| Formula | Space group | Method | Efficiency of an ideal solar cell 0.5 μm thick by direct absorption [%] |
|---|---|---|---|
| K$_{2}$Ni$_{3}$Te$_{4}$ | Fddd | ML-r2SCAN shifted to the HSE06 gap | 19.2 |
| CaBiGaFe2O7 | Cmm2 | ML-r2SCAN shifted to the HSE06 gap | 0.4 |